- non-crystalline (TiO<sub>2</sub>)<sub>0.74</sub>(SrO)<sub>0.26</sub>: an ML model of a learned potential density 4.42 g/cm3
- non-crystalline As<sub>36</sub>Se<sub>10</sub>S<sub>54</sub>: an ML model of a learned potential density 3.11 g/cm3
- a-Ga<sub>75</sub>Ge<sub>11</sub>Si<sub>14</sub>: an ML model of a learned potential density 4.61 g/cm3
- non-crystalline As<sub>39</sub>Te<sub>46</sub>Se<sub>15</sub>: an ML model of a learned potential density 5.15 g/cm3
- Sc–Y–O–N glass (26.8 at.% Sc, 16.4 at.% Y, 40.9 at.% O and 15.9 at.% N): an ML model of a learned potential density 4.34 g/cm3
- amorphous Sb57Y43 oxide: an ML model of a learned potential density 4.81 g/cm3
- non-crystalline Al<sub>0.47</sub>Si<sub>0.4</sub>La<sub>0.13</sub>O<sub>1.093</sub>N<sub>0.404</sub>: an ML model of a learned potential density 3.42 g/cm3
- amorphous Sb44Al37La11Y8 oxide: an ML model of a learned potential density 4.46 g/cm3
- non-crystalline (La<sub>2</sub>O<sub>3</sub>)<sub>0.32</sub>(Al<sub>2</sub>O<sub>3</sub>)<sub>0.242</sub>(SiO<sub>2</sub>)<sub>0.438</sub>: an ML model of a learned potential density 4.36 g/cm3
- non-crystalline (MgO)<sub>0.606</sub>(Al<sub>2</sub>O<sub>3</sub>)<sub>0.143</sub>(SiO<sub>2</sub>)<sub>0.251</sub>: an ML model of a learned potential density 2.79 g/cm3
- non-crystalline (Al<sub>2</sub>O<sub>3</sub>)<sub>0.58</sub>(Ta<sub>2</sub>O<sub>5</sub>)<sub>0.28</sub>(Ga<sub>2</sub>O<sub>3</sub>)<sub>0.14</sub>: an ML model of a learned potential density 4.80 g/cm3
- non-crystalline (Al<sub>2</sub>O<sub>3</sub>)<sub>0.566</sub>(SiO<sub>2</sub>)<sub>0.361</sub>(Y<sub>2</sub>O<sub>3</sub>)<sub>0.074</sub>: an ML model of a learned potential density 3.00 g/cm3
- non-crystalline (SiO<sub>2</sub>)<sub>0.649</sub>(Al<sub>2</sub>O<sub>3</sub>)<sub>0.264</sub>(Sc<sub>2</sub>O<sub>3</sub>)<sub>0.088</sub>: an ML model of a learned potential density 2.59 g/cm3
- non-crystalline (Al<sub>2</sub>O<sub>3</sub>)<sub>0.336</sub>(SiO<sub>2</sub>)<sub>0.54</sub>(La<sub>2</sub>O<sub>3</sub>)<sub>0.124</sub>: an ML model of a learned potential density 3.31 g/cm3
- non-crystalline Au<sub>5</sub>Te<sub>11</sub>Se<sub>84</sub>: an ML model of a learned potential density 4.46 g/cm3
- non-crystalline As<sub>12</sub>Sb<sub>6</sub>Te<sub>82</sub>: an ML model of a learned potential density 5.83 g/cm3
- non-crystalline Si<sub>0.46</sub>Sc<sub>0.46</sub>Ti<sub>0.08</sub>O<sub>1.287</sub>N<sub>0.322</sub>: an ML model of a learned potential density 3.19 g/cm3
- non-crystalline Si<sub>0.4</sub>Sc<sub>0.27</sub>Al<sub>0.26</sub>Y<sub>0.07</sub>O<sub>1.035</sub>N<sub>0.443</sub>: an ML model of a learned potential density 3.26 g/cm3
- amorphous Si85Ta15 oxynitride with 21% N: an ML model of a learned potential density 3.25 g/cm3
- non-crystalline Ge<sub>13</sub>As<sub>53</sub>S<sub>34</sub>: an ML model of a learned potential density 3.65 g/cm3
- non-crystalline Ge<sub>10</sub>S<sub>90</sub> (at.%): an ML model of a learned potential density 2.12 g/cm3
- non-crystalline Si<sub>35</sub>Te<sub>65</sub>: an ML model of a learned potential density 4.19 g/cm3
- non-crystalline Ga<sub>5</sub>Ge<sub>30</sub>Se<sub>9</sub>S<sub>56</sub>: an ML model of a learned potential density 2.92 g/cm3
- amorphous Y38Si31Al23Ti8 oxynitride with 36% N: an ML model of a learned potential density 3.97 g/cm3